# Neural-network predictions for possibly hypothetical materials

1. Cmcm Fe3Al2Si4(001) on F-43m BeS(100): ML-r2SCAN+rVV10 with HSE06 band edges (remark: this method failed a lab check) electron barrier 1.62 eV
2. P63/mmc RhTe(10-10) on F-43m GaAs(111)B: ML-r2SCAN+rVV10 with HSE06 band edges (remark: this method failed a lab check) electron barrier 0.95 eV
3. P-3m1 HfTe2(0001) on Pm-3m Ca3BiN(110): ML-r2SCAN+rVV10 with HSE06 band edges (remark: this method failed a lab check) electron barrier 1.06 eV
4. Pm-3m YB6(111)/P63/mmc BN(0001): ML-r2SCAN+rVV10 with HSE06 band edges (remark: this method failed a lab check) electron barrier 2.45 eV
5. C2/m TaAs2(20-1)/P21/c La2SiO5(100): ML-r2SCAN+rVV10 with HSE06 band edges (remark: this method failed a lab check) electron barrier 3.51 eV
6. P4/mbm Ta3B2(110)/Cmce Bi2TeO6(110): ML-r2SCAN+rVV10 with HSE06 band edges (remark: this method failed a lab check) electron barrier 0.04 eV
7. P42/mnm TaO2(110)/Pnma Ca3SiO(001): ML-r2SCAN+rVV10 with HSE06 band edges (remark: this method failed a lab check) electron barrier 0.86 eV
8. P63/mmc Zr(10-11)/I4mm BaSrTi2O6(100) [perovskite (110)]: ML-r2SCAN+rVV10 with HSE06 band edges (remark: this method failed a lab check) electron barrier 0.00 eV
9. P-6m2 WC(10-10)/Fm-3m ZnO(100): ML-r2SCAN+rVV10 with HSE06 band edges (remark: this method failed a lab check) electron barrier 0.83 eV
10. I4/mmm WSi2(001)/Fm-3m RbI(100): ML-r2SCAN+rVV10 with HSE06 band edges (remark: this method failed a lab check) electron barrier 2.43 eV
11. Pm-3m BaNbO3(100)/Fm-3m LaN(100): ML-r2SCAN+rVV10 with HSE06 band edges (remark: this method failed a lab check) electron barrier -0.61 eV
12. I41/amd YSi2(001) on Pm-3m KMnF3(100): ML-r2SCAN+rVV10 with HSE06 band edges (remark: this method failed a lab check) electron barrier 2.92 eV
13. Pm-3m MgAg(110) on P4/ncc Sr3SiO5(101): ML-r2SCAN+rVV10 with HSE06 band edges (remark: this method failed a lab check) electron barrier 2.02 eV
14. P63/mcm Zr5Si3(0001)/Pnma SrZnO2(100), coincidence cell 2: ML-r2SCAN+rVV10 with HSE06 band edges (remark: this method failed a lab check) electron barrier 0.73 eV
15. I4/mmm In(101)/Pm-3m SrZrO3(110): ML-r2SCAN+rVV10 with HSE06 band edges (remark: this method failed a lab check) electron barrier 1.10 eV
16. Fm-3m TiC(100)/Fd-3m Si(111): ML-r2SCAN+rVV10 with HSE06 band edges (remark: this method failed a lab check) electron barrier 0.40 eV